To the reader: each result here is what a machine-learned model estimates the named functional would give, not a calculation or measurement. Some random noise has been added.

The short answer is that the ML-r2SCAN best-site segregation energy for substitutional Be in the interfacial region of Er3Si5/Ge(001) (remark: an idealized interface) is -1.6 eV.
For the Nb(110)/HfO2(210) (polar orthorhombic hafnia structure) stack with a sheet density of 3.5e14 Cr atoms per cm² between the layers (remark: not checked against measurements), the ML-r2SCAN work of separation after relaxation is 1.7 J/m².
As for a defect pair in zinc-blende ZnSe with one W atom in an interstitial position next to an extra Cl atom between lattice sites (remark: all defects neutral), the defect-pair binding energy with ML-HSE06 comes out at about 2.39 eV.
ML-HSE06 | a single Bi4V defect in silicon after capturing interstitial H | capture energy (drop in energy on adding one neutral interstitial to the neutral cluster) | 0.9 eV
With ML-HSE06, the pair binding strength (energy by which the neutral pair lies below its separate neutral constituents) for an interstitial W atom adjacent to Br on the F sublattice in fluorite CaF2 is 0.0 eV.
The ML-HSE06 value of the neutral complex binding energy for a single Ge atom replacing W and the Sc-on-W substitution in adjacent positions in the WSe2 (P63/mmc) lattice is 0.3 eV.
In the ML-HSE06 description of Hf at a site normally held by Ge with a single As atom replacing Ge as its nearest neighbour in SiGe (F-43m) (remark: all defects neutral), the defect-defect binding energy is 0.47 eV.
For Pd(001) on MgO(110) (rock salt structure) with an amount of F equivalent to 0.90 ML where the two meet (remark: this method failed a lab check: a work of adhesion's change between two substrates), ML-r2SCAN+rVV10 gives the work of separation after relaxation as 2.6 J/m².
ML-r2SCAN+rVV10 | the Cu(111)/La2SiO5(100) (X1 oxyorthosilicate structure) boundary decorated with a sheet density of 4.8e14 Mn atoms per cm² (remark: this method failed a lab check: a work of adhesion's change between two substrates) | relaxed interfacial work of separation | 1.70 J/m2
Method: ML-HSE06; property: defect-pair binding energy; structure: an extra F atom on the monolayer taken up by a vacancy on the Mo sublattice in monolayer MoS2 (remark: all defects neutral); value: 2.4 eV.
Density functional theory with ML-r2SCAN puts the interfacial work of separation for the Cu(111)-on-TaN-ended ε-TaN-type TaN(11-21) interface carrying N impurities at 5.7e14 cm⁻² (remark: not checked against measurements) at 1.2 J/m2.
For the nearest-neighbour configuration of an interstitial Al atom and a single Ag atom replacing Si in SiGe (remark: all defects neutral), ML-HSE06 gives the defect-defect binding energy as 2.6 eV.
For interstitial F in the first coordination shell of Br substituting for Si in Si (Fd-3m), the ML-HSE06 neutral-pair binding energy is 2.3 eV.
Q: What is the ML-r2SCAN+rVV10 relaxed interfacial work of separation for the In(101)-on-Al2O3(100) (β-gallia structure) interface carrying an amount of O equivalent to 0.43 ML (remark: this method failed a lab check: a work of adhesion's change between two substrates)? A: 0.77 J/m².
Within ML-r2SCAN, the work of separation (relaxed separated slabs minus the joined interface, per unit area, with the impurity on its preferred side) for a layer of CuPd(110) on a substrate of WO2(100) (tugarinovite structure) with 6.3 atoms of F per square nanometre sandwiched between them (remark: not checked against measurements) comes to 0.53 J/m2.
